Estimates, from a fitted model

For each compound: ML-estimated lattice constant c [Å]; ML-estimated highest optical phonon frequency [cm⁻¹]; ML-estimated Young's modulus [GPa]
BaCaSi (barium calcium silicide) (No. 129), 10.55 237 46.6
NaSrMgF6 (sodium strontium magnesium fluoride) (No. 163), 9.51 510 67
Er3Sc2C6 (erbium scandium carbide) (No. 176), 5.92 1072 188
MgPrGaO4 (magnesium praseodymium gallium oxide) (No. 166), 17.93 694 197
V2GeIr (No. 119), 7.31 287 221
R3m Au4SnP10, 14.10 468 116
Zr2InC0.96B0.04 (No. 194), 16.09 558 198
BaHo2SO5 (No. 127), 7.31 904 122
Zr2S (zirconium sulfide) (No. 194), 8.26 320 170
Te0.1Pb2CuW0.9O6 (No. 87), 6.64 882 91
Ba3LaRe2O9 (barium lanthanum rhenium oxide) (No. 194), 13.57 774 130
P41212 Mn3Ag4GeBrO2, 7.79 447 62
Ba3TbRhO6 (barium terbium rhodium oxide) (No. 167), 11.83 580 135
R-3c MgZrMn3O6, 13.15 669 168
CaCuCl4 (calcium copper chloride) (No. 140), 12.07 345 32.0
intermetallic Pd0.1Cd0.9 (No. 152), 4.245 153 58